| Formula | Space group | Functional | Plasma frequency ω$_{p}$ [eV] |
|---|---|---|---|
| Ti3Ag2Cd | P4/mmm | ML-DFT-r2SCAN | 3.83 |
| Ni8Sn2P | P42/mmc | ML-DFT-r2SCAN | 3.14 |
| Ag$_{3}$NiYb$_{2}$ | Pmm2, No. 25 | ML-DFT-r2SCAN | 3.88 |
| Ga$_{15}$In$_{5}$Rh$_{4}$Sn$_{24}$ | Cmmm, No. 65 | ML-DFT-r2SCAN | 2.89 |
| Co$_{3}$Cu$_{7}$In$_{3}$Mn$_{2}$Sc$_{3}$ | C2/m, No. 12 | ML-DFT-r2SCAN | 2.62 |
| WGa5Pt6 | Cmmm | ML-DFT-r2SCAN | 4.85 |
| AlCo$_{2}$Sc$_{2}$ | Immm, No. 71 | ML-DFT-r2SCAN | 3.21 |
| LaNi4Sn12 | P-3m1 | ML-DFT-r2SCAN | 3.72 |